Surrogate-model predictions

Compound & System & Method & Remark & (0/−) defect level above the top of the valence band [eV] \\
\hline
sapphire (Al2O3) & (Fe_Al–Zn_Al) defect complex & ML-HSE & shallow levels aren't counted & 1.67 \\